Estimated by a model fitted to DFT

MnPt(110)/NaAlF4(010) interface; surrogate r2SCAN+rVV10 (remark: this method failed a lab check: work of separation); work of separation: 0.4 J/m²